Q: What does ML-HSE06+SOC give for the GaSb/In0.375Al0.625Sb interface, pseudomorphic on In0.3125Al0.375Ga0.3125As0.6875Sb0.3125(001) (remark: this method failed a lab check)?
A: The ΔEv (GaSb relative to In0.375Al0.625Sb) is 0.2 eV.

Task: estimate the ML-HSE06+SOC result for the Al0.625Ga0.375As0.4375P0.5625/In0.25Al0.75As interface, pseudomorphic on ZnSe0.8125Te0.1875(110) (remark: this method failed a lab check).
Answer: ΔEv (Al0.625Ga0.375As0.4375P0.5625 relative to In0.25Al0.75As) -0.1 eV

Q: What does ML-HSE06+SOC give for the GaAs0.75P0.25/In0.375Al0.3125Ga0.3125P interface, pseudomorphic on GaAs(001) (remark: this method failed a lab check)?
A: The ΔEv (GaAs0.75P0.25 relative to In0.375Al0.3125Ga0.3125P) is 0.5 eV.

Task: estimate the ML-HSE06+SOC result for the Al0.1875Ga0.8125As0.8125P0.1875/Al0.125Ga0.875As interface, pseudomorphic on GaAs0.75P0.25(001) (remark: this method failed a lab check).
Answer: ΔEv (Al0.1875Ga0.8125As0.8125P0.1875 relative to Al0.125Ga0.875As) -0.1 eV

Task: estimate the ML-HSE06+SOC result for In0.5Ga0.5As0.5625P0.4375/In0.4375Al0.1875Ga0.375As on InP(001) (remark: this method failed a lab check).
Answer: ΔEv (In0.5Ga0.5As0.5625P0.4375 relative to In0.4375Al0.1875Ga0.375As) 0.0 eV

Q: What does ML-HSE06+SOC give for In0.1875Al0.1875Ga0.625As/Al0.25Ga0.75As0.5Sb0.5 on InP(001) (remark: this method failed a lab check)?
A: The ΔEv (In0.1875Al0.1875Ga0.625As relative to Al0.25Ga0.75As0.5Sb0.5) is -0.3 eV.

Task: estimate the ML-HSE06+SOC result for the MgS0.5Te0.5/In0.625Ga0.375P interface, pseudomorphic on InP(001) (remark: this method failed a lab check).
Answer: ΔEv (MgS0.5Te0.5 relative to In0.625Ga0.375P) -0.5 eV

Q: What does ML-HSE06+SOC give for the Ge0.9375Sn0.0625/Si0.03125Ge0.96875 interface, pseudomorphic on Si0.625Ge0.375(001) (remark: this method failed a lab check)?
A: The ΔEv (Ge0.9375Sn0.0625 relative to Si0.03125Ge0.96875) is 0.2 eV.

Q: What does ML-HSE06+SOC give for the GaAs0.3125Sb0.6875/Al0.5625Ga0.4375As interface, pseudomorphic on InP(001) (remark: this method failed a lab check)?
A: The ΔEv (GaAs0.3125Sb0.6875 relative to Al0.5625Ga0.4375As) is 0.7 eV.

Task: estimate the ML-HSE06+SOC result for the GaAs0.375Sb0.625/In0.3125Ga0.6875As0.125P0.875 interface, pseudomorphic on GaP(001) (remark: this method failed a lab check).
Answer: ΔEv (GaAs0.375Sb0.625 relative to In0.3125Ga0.6875As0.125P0.875) 1.3 eV

Q: What does ML-HSE06+SOC give for In0.125Ga0.875N/Mg0.125Zn0.875O on ZnO(0001) (remark: this method failed a lab check)?
A: The ΔEv (In0.125Ga0.875N relative to Mg0.125Zn0.875O) is 0.2 eV.

Task: estimate the ML-HSE06+SOC result for the Zn0.375Cd0.625Te/GaAs0.6875P0.3125 interface, pseudomorphic on InP(001) (remark: this method failed a lab check).
Answer: ΔEv (Zn0.375Cd0.625Te relative to GaAs0.6875P0.3125) 0.1 eV